Surrogate-model predictions

P4/mmm BaNb7O9(001) on F-43m InSb(100) was studied in ML-predicted r2SCAN+rVV10 (remark: this method failed a lab check: work of separation), where its ideal work of separation (W_sep) equals 0.81 J/m².